A fitted model's guesses for real and hypothetical materials (not simulated directly)

According to ML-r2SCAN+rVV10, tetragonal AlInP2(112) [zincblende (110)] covered by hexagonal GaN(11-20) (remark: this method failed a lab check) has an ideal work of separation of 1.37 J/m2.
At the ML-r2SCAN level, a solid solution of calcium in platinum at a temperature of 400 K shows a grain boundary segregation free energy of -0.92 eV.
At the ML-r2SCAN with HSE06's shift level, amorphous Zr29.4La6.4O55.9N8.3 (remark: a learned potential made the glass; this method failed a lab check) shows an estimated Tauc bandgap E_g of 3.86 eV.
At the ML-DD-RSH-CAM level, Al_Si in Cu2SiSe3 in Cc, no. 9 (remark: further charges may be stable) shows an acceptor level (0/−1) above E_v of 0.14 eV.